Estimated by a model fitted to DFT

estimated HSE06 gives H_i–As_O in monoclinic gallium sesquioxide (remark: shallow levels aren't counted) a transition level ε(+6/+4) measured from the VBM of 0.77 eV.

ML-estimated HSE06 gives Cr_i–As_Si in alpha-quartz silicon(IV) oxide in P3221, No. 154 (remark: shallow levels aren't counted) a transition level ε(+3/+2) measured from the VBM of 0.89 eV.